Estimates for ideal, clean interfaces

crystal & functional & remark & work of separation [J/m²] \\
\hline
CsCl-type NdHg(110) on top of orthorhombic VB(010) & surrogate r²SCAN+rVV10 & - & 3.05 \\
tetragonal YB4(001) on top of ferroelectric orthorhombic HfO2(100) & surrogate r²SCAN+rVV10 & this method failed a lab check: work of separation & 2.36 \\
orthorhombic SrV2O6(001) on top of cubic CdF2(111) & surrogate r²SCAN+rVV10 & - & 0.81 \\
tetragonal MnPd(110) on top of C40 NbGe2(10-11) & surrogate r²SCAN+rVV10 & - & 2.74 \\
cubic NbC(100) on top of layered antiperovskite Na4OI2(001) & surrogate r²SCAN+rVV10 & this method failed a lab check: work of separation & 0.39 \\
Ca(001)/AlN(11−20) interface & surrogate r²SCAN+rVV10 & this method failed its lab check & 1.67 \\
tetragonal Nb3Si(110) on top of cubic LaPd3(110) & surrogate r²SCAN+rVV10 & - & 3.9 \\
orthorhombic Ni2Ge(101) on top of bct Pa(110) & surrogate r²SCAN+rVV10 & - & 3.96 \\
C49 ZrSi2(021) on top of D03 LaMg3(110) & surrogate r²SCAN+rVV10 & - & 2.51 \\
orthorhombic YAlO3(001) on top of cubic Rb2TeCl6(110) & surrogate r²SCAN+rVV10 & - & 0.39 \\
Pm-3m CoGa(110) on I41/amd YSi2(103) & surrogate r²SCAN+rVV10 & - & 2.34 \\
tetragonal TmOI(001) on top of cubic ScNiBi(100) & surrogate r²SCAN+rVV10 & - & 0.71 \\